Surrogate-model predictions

According to ML-estimated DFT (r2SCAN), vacancy-mediated chlorine diffusion on the carbon sublattice in SiC [F-43m] (3C, +3 charge state) has a migration barrier of 5.05 eV. At the surrogate hybrid DFT (HSE06) level, the aluminum-titanium pair (Al_Sn–Ti_Sn) in rutile SnO2 shows a binding energy (positive if they attract) (Fermi level at mid-gap) of 0.04 eV. According to ML-estimated hybrid DFT (HSE06), interstitial lutetium diffusion in Ge [Fd-3m] (diamond-cubic, +1 charge state) has a migration barrier of 1.57 eV. According to ML-predicted hybrid DFT (HSE06), interstitial nickel diffusion in ZnO [P63mc] (wurtzite, +1 charge state) has a migration barrier of 0.42 eV. According to surrogate hybrid DFT (HSE06), the oxygen-tellurium pair (O_N–Te_N) in wurtzite GaN [P63mc] has a binding energy (positive if they attract) (O_N(+1) + Te_N(+1) + 2 e⁻ → O_N–Te_N(0)) of -0.11 eV. According to ML-estimated hybrid DFT (HSE06), the sulfur-beryllium pair (S_O–Be_i) in beta-Ga2O3 (remark: shallow levels aren't counted) has a transition level above valence band (+6/+4) of 0.73 eV. At the ML-predicted hybrid DFT (HSE06) level, In on Hf's site next to interstitial Cr in HfO2 [Pca21] shows a binding energy (positive if they attract) (In_Hf(-1) + Cr_i(-2) → In_Hf–Cr_i(-3)) of 0.05 eV. At the ML-estimated DFT (r2SCAN) level, vacancy-mediated phosphorus diffusion on the oxygen sublattice in In2O3 [Ia-3] (bixbyite, +1 charge state) shows a migration barrier of 2.26 eV.